Within ML-r2SCAN+D3, amorphous Se-Sb-Ge (31 at.% Sb and 7 at.% Ge, balance Se) (remark: a learned potential made the glass) is found to have a formation energy of -0.18 eV/atom.